Surrogate-model predictions

[estimated HSE06] monoclinic HfO₂ [P2₁/c], (Feᵢ + Hᵢ) complex (remark: shallow levels aren't counted): (0/+) charge transition level above the VBM = 3.95 eV